Q: What does ML-HSE06 give for Tb3ReO7 (space group Amm2)?
A: The electronic permittivity is 4.44.

Task: estimate the ML-r²SCAN result for Ho2BeO4 (space group C2/m).
Answer: electronic permittivity 3.70

Q: What does ML-HSE06 give for Mg2Be3ZnAs4 (space group P1)?
A: The electronic permittivity is 9.8.

Task: estimate the ML-r²SCAN result for TlRhS3 (space group Cmc2_1).
Answer: electronic permittivity by r2SCAN 13.2

Task: estimate the ML-r2SCANh result for Zn3WO6 (space group R3).
Answer: electronic permittivity 4.67

Task: estimate the ML-r²SCAN result for ZrSb(PO4)3 (space group R3c).
Answer: electronic permittivity 2.78

Q: What does ML-r²SCAN give for Sr3P4 (space group Fdd2)?
A: The electronic permittivity is 8.2.

Task: estimate the ML-HSE06, on the structure from r2SCAN result for CuSiC2 (space group Pna2_1).
Answer: electronic permittivity in HSE06 7.61

Q: What does ML-HSE06 give for K5Rb7Mn2H18 (space group P2_1/m)?
A: The electronic permittivity is 2.78.

Task: estimate the ML-r²SCAN result for Be2Ga16Sn2Sb5As15 (space group C2).
Answer: electronic permittivity 13.1

Task: estimate the ML-r²SCAN result for GaSnO3 (space group P-31m).
Answer: electronic permittivity by r2SCAN 3.98

Task: estimate the ML-r²SCAN result for ThHfZr4Ge2O16 (space group P2).
Answer: electronic permittivity 4.61